Estimates from a network trained on simulations for real and hypothetical materials (not simulated directly):

We ran ML-r2SCAN+rVV10 on the (011) surface of Au2SnO3 (P212121) and found that its ionisation energy is 6.2 eV.
When the (110) surface of RbSnBi (C2221) is calculated with ML-r2SCAN meta-GGA, the ionisation energy is 3.5 eV.
When the (130) surface of Mg3V2O5 (Immm) is calculated with ML-r2SCAN+rVV10, the ionisation energy is 1.9 eV.
We ran ML-r2SCAN+rVV10 on the (001) facet of monoclinic InGaAl2O6 (C2/m) and found that its ionisation energy is 7.0 eV.
When the (010) facet of monoclinic Sb3BiO6 (Pc) is calculated with ML-r2SCAN+rVV10, the ionisation energy is 5.6 eV.
When the (010) facet of orthorhombic AlSiCN (Pmc21) is calculated with ML-r2SCAN+rVV10, the ionisation energy is 4.7 eV.
When the (011) surface of K6BaSr2Sb6O21 (P1) is calculated with ML-r2SCAN meta-GGA, the ionisation energy is 4.7 eV.
When the (10-11) surface of SrAs (P-62m) is calculated with ML-r2SCAN meta-GGA, the ionisation energy is 2.8 eV.